Estimates, from a fitted model

For each compound: ML-estimated average atomic volume [Å³]; ML-estimated temperature of fusion [K]; ML-estimated coefficient of linear thermal expansion [10⁻⁶/K]; ML-estimated heat of formation [eV/at.]; ML-estimated Debye temperature [K]
Au₃Tl₄Y₃ 23.2 1341 16.2 -0.60 189
Mg0.05Mn0.95Zn3 14.42 1083 20.4 -0.09 357
VMgLiH₂O₅ 10.48 952 13.7 -2.2 496
CsBaLaZnTe4 38.8 1354 21.6 -1.5 141
Re₄K₃C₃N₃O₁₇ 15.67 865 22.9 -1.5 236
Ge₃Fe₀.₅Mo₄.₅ 14.77 1900 9.6 -0.18 456
Ca11Tc4O24 (I41) 12.72 1757 13.1 -2.6 467
Ba2Nb2WO10 14.49 1750 9.4 -3.0 332
WS1.71Se0.29 18.22 1623 7.3 -0.9 257
SmLaW2O9 13.71 1744 8.3 -3.0 335
Zn₁₂Yb 15.90 996 21.2 -0.20 335
Mg3As0.06Sb0.94O3F3 12.37 1368 12.7 -3.0 461
Cu₂CoCsSe₄ 25.0 995 20.8 -0.51 183
MnTe₂I₁₀ 41.7 557 31.5 -0.27 106
orthorhombic Bi₂Eu₂Sr (Cmc2₁, orthorhombic) 37.7 1547 16.9 -1.1 162
HfCa₂K₂H₂F₁₂ 13.60 833 23.3 -3.4 301
Ni₂Na₂P₂O₇F₂ 11.14 1364 14.0 -2.4 542
RbH₄C₆NO₃ 11.62 550 30.1 -0.48 267
NbYNd₂O₇ 13.85 2288 9.6 -3.6 454
Cs2P (Pnma) 39.5 852 33.2 -0.50 128
CrNaBrO₃ 17.59 702 27.7 -1.7 243
Hg₅Tc₂ 20.2 904 18.1 0.19 165
NaAl₅P₄H₁₀PbO₂₄ 9.14 1036 11.1 -2.3 574
MnNiEu₂O₆ 11.06 1810 9.7 -2.6 414